Machine-learning estimates, not calculations

ML-predicted r²SCAN+rVV10 gives YPt<sub>2</sub>(110)/Gd<sub>2</sub>Sn<sub>2</sub>O<sub>7</sub>(110) (remark: this method failed a lab check: work of separation) a work of separation of 2.16 J/m².
ML-predicted r²SCAN+rVV10 predicts that RbSmO<sub>2</sub>(0001)/hexagonal GaN(10-10) has a work of separation of 0.49 J/m².
ML-predicted r²SCAN+rVV10 gives Fm-3m YSb(100) on R-3m TlBiS2(01-12) (remark: this method failed a lab check: work of separation) a work of separation of 0.64 J/m².
ML-predicted r²SCAN+rVV10 gives Ti<sub>3</sub>SiC<sub>2</sub>(0001)/Ti<sub>8</sub>C<sub>5</sub>(0001) a work of separation of 5.55 J/m².
ML-predicted r²SCAN+rVV10 predicts that Im-3m Li(111) on P-3m1 MgBe2N2(0001) (remark: this method failed a lab check: work of separation) has a work of separation of 0.53 J/m².
ML-predicted r²SCAN+rVV10 predicts that TaB(010)/TiSi<sub>2</sub>(010) [Cmcm] has a work of separation of 4.82 J/m².
ML-predicted r²SCAN+rVV10 gives Sn(100)/ZrAl<sub>3</sub>(001) a work of separation of 1.86 J/m².
ML-predicted r²SCAN+rVV10 predicts that R-3m Y2C(0001) on P6/mmm NbAu2(10-10) has a work of separation of 3.48 J/m².